Task: estimate the ML-r²SCAN with hybrid band edges result for Al0.9Co0.1O0.91N0.39 on GaN (remark: a learned potential made the glass; this method failed a lab check).
Answer: conduction-edge offset (barrier for electrons) 1.87 eV

Q: What does ML-r²SCAN with hybrid band edges give for amorphous Zr0.8Ge0.2O2 on GaN (remark: a learned potential made the glass; this method failed a lab check)?
A: The conduction-edge offset (barrier for electrons) is 1.51 eV.

Task: estimate the ML-r²SCAN with hybrid band edges result for B0.6Si0.4O1.46N0.16 on GaN (remark: a learned potential made the glass; this method failed a lab check).
Answer: conduction-edge offset (barrier for electrons) 4.33 eV

Q: What does ML-r²SCAN with hybrid band edges give for Al0.7Ga0.3O1.29N0.14 on Ge (remark: a learned potential made the glass; this method failed a lab check)?
A: The conduction-edge offset (barrier for electrons) is 1.64 eV.

Q: What does ML-r²SCAN with hybrid band edges give for amorphous Si0.6Ge0.4O2 on In2AsP (remark: a learned potential made the glass; this method failed a lab check)?
A: The conduction-edge offset (barrier for electrons) is 3.45 eV.

Q: What does ML-r²SCAN with hybrid band edges give for Zn0.7Mg0.3O1.7 on ML WSe2 (remark: a learned potential made the glass; this method failed a lab check)?
A: The conduction-edge offset (barrier for electrons) is 0.32 eV.

Task: estimate the ML-r²SCAN with hybrid band edges result for Hf0.3Ti0.7O2 on InSb (remark: a learned potential made the glass; this method failed a lab check).
Answer: conduction-edge offset (barrier for electrons) 1.98 eV

Q: What does ML-r²SCAN with hybrid band edges give for Ge0.7Ti0.3O1.71N0.19 on InP (remark: a learned potential made the glass; this method failed a lab check)?
A: The conduction-edge offset (barrier for electrons) is 1.82 eV.

Task: estimate the ML-r²SCAN with hybrid band edges result for amorphous In1O1.09N0.27 on monolayer WSe2 (remark: a learned potential made the glass; this method failed a lab check).
Answer: conduction-edge offset (barrier for electrons) -1.36 eV

Task: estimate the ML-r²SCAN with hybrid band edges result for HfZnO3 on 4H-SiC (remark: a learned potential made the glass; this method failed a lab check).
Answer: conduction-edge offset (barrier for electrons) -0.15 eV

Q: What does ML-r²SCAN with hybrid band edges give for amorphous Al0.8Ta0.2O1.03N0.44 on GaN (remark: a learned potential made the glass; this method failed a lab check)?
A: The conduction-edge offset (barrier for electrons) is 1.67 eV.

Q: What does ML-r²SCAN with hybrid band edges give for Si0.1Ti0.9O2 on GaSb (remark: a learned potential made the glass; this method failed a lab check)?
A: The conduction-edge offset (barrier for electrons) is 0.89 eV.